# Predictions of a model fitted to DFT for materials that may not exist (not simulated directly)

N on Te's site in BeTe (F-43m) was studied in an ML model of the study of a defect (r2SCAN, against HSE06's band edges) (remark: further charges may be stable), where its defect's formation energy in mid-gap, under the growth that favours it equals 1.96 eV.